Estimated by a model fitted to DFT

surrogate HSE06 run on 2H-MoS2 (space group P63/mmc), Te on S's site next to Y on Mo's site finished: binding energy (positive if they attract) (Fermi level at the conduction band's bottom) = 0.08 eV